Machine-learned estimates follow: all values approximate what the named method would give, and none is a calculation or measurement. Some random noise has been added.

Property: relaxed separation work; system: a layer of Ag(111) on a substrate of RuO<sub>2</sub>(101) with 1.2e15 boron atoms per square centimetre sandwiched between them (remark: not checked against measurements); estimated r²SCAN value: 0.9 J m⁻².
When a complex of substitutional Ru and substitutional Cr (RuSi–CrSi) in diamond cubic elemental silicon (Fd-3m, No. 227) is treated with estimated HSE06, the binding energy (positive if they attract) (between neutral defects) is 1.5 eV.
[estimated HSE06] The binding energy (positive if they attract) (between neutral defects) for the Se$_\text{O}$–V$_\text{Ga}$ pair in beta-gallium oxide is 4.1 eV.
As for the complex formed by a Ga atom occupying an Al lattice site and an Al vacancy (Ga_Al–V_Al) in rhombohedral LaAlO3, the binding energy of the complex for neutral defects (isolated defects minus complex) with estimated HSE06 comes out at about 0.0 eV.
This section concerns interstitial tantalum at the junction of Mo<sub>3</sub>Ge and SiGe(110) (remark: an idealized interface), whose dopant segregation energy (positive if the dopant prefers the semiconductor interior to every interface site) in estimated r²SCAN is -3.3 eV.
Modelling the Pb(001)-on-YF<sub>3</sub>(001) interface carrying a sheet density of 1.1e15 manganese atoms per cm² (remark: this method failed a lab check: a work of adhesion's change between two substrates) with estimated r2SCAN+rVV10, one finds that the impurity-modified work of separation is 0.4 J m⁻².
Using estimated HSE06, we find that the pair binding energy (neutral pair from neutral constituents, positive means attraction) for the lanthanum–rhenium complex (La_Ge–Re_Ge) in Ge is 1.66 eV.
Note on the H_i defect placed at the AlLaO<sub>3</sub>-on-Ge(001) interface (remark: an idealized interface; a learned potential made the glass): bulk-to-interface transfer energy (dopant energy at the best interface site minus that in the semiconductor) with estimated r²SCAN is about -2.2 eV.
For the interface between Zn(0001) and LiCl(001) containing fluorine at 6.6 atoms per nm² (remark: not checked against measurements), estimated r²SCAN gives the relaxed separation energy per unit area as 0.4 J m⁻².
The pairing energy (neutral pair from neutral constituents, energy released on pairing) that estimated HSE06 assigns to the Sb_O-C_Sn complex in rutile stannic oxide is 3.1 eV.
The pair binding energy (neutral pair from neutral constituents, isolated defects minus complex) for the Mo-P pair (Mo_{i}–P_{Ga}) in CuAu-I ordered InGaAs2 (ordered mixed crystal), according to estimated HSE06, is 2.13 eV.
The estimated HSE06 prediction for the association energy for neutral defects (positive if bound) of the vacancy–Cr complex (V_O–Cr_i) in cassiterite (stannic oxide) is 0.7 eV.
Based on estimated r2SCAN+rVV10, the work of separation after relaxation for Si-ended La<sub>2</sub>SiO<sub>5</sub>(010) covered first with a sheet density of 6.5e14 manganese atoms per cm² and then with CuAu(101) (remark: this method failed a lab check: a work of adhesion's change between two substrates) is estimated at about 1.42 J m⁻².
